# Predictions of a model fitted to DFT (not simulated directly)

compound & space group & method & first moment of the normalized phonon density of states [cm^-1] \\
\hline
Er$_2$Cu(SO$_4$)$_2$(SeO$_3$)$_2$ & P-1 & ML-r²SCAN & 439 \\